- Rh3Ge2 in P-3m1, no. 164: ML-r²SCAN compression modulus 196 GPa
- In5Cu6 (510) in C2/c, no. 15: ML-r²SCAN surface formation energy 0.92 J/m2
- In0.125Ga0.875As0.6875P0.3125/GaP, pseudomorphic on Ge(001): ML-HSE06+SOC (remark: this method failed a lab check) conduction-band edge of GaP above that of In0.125Ga0.875As0.6875P0.3125 -0.07 eV
- Al2InF9 in P1, no. 1: ML-r²SCAN shear modulus G 42.9 GPa